{"compound": "PbCd(CO3)2", "space_group": "#148", "system": "Cl_{O} defect, growth conditions giving the lowest defect formation energy", "method": "ML-r2SCAN with HSE06 band edges", "remark": "further charges may be stable", "E_form (EF at midgap) [eV]": 2.52}
{"compound": "Na10Ag2Au3O10", "space_group": "#123", "method": "ML-r²SCAN", "intrinsic resistivity at 300 K [μΩ cm]": 54}
{"compound": "Ti3Pd5 on a ZnS(110) substrate", "method": "ML-r²SCAN", "γ_int [J/m²]": 0.40}
{"compound": "a-Te0.64Al0.25Ti0.11O0.997N0.585", "method": "ML-HSE", "remark": "a learned potential made the glass", "predicted Eg including tail states [eV]": 2.64}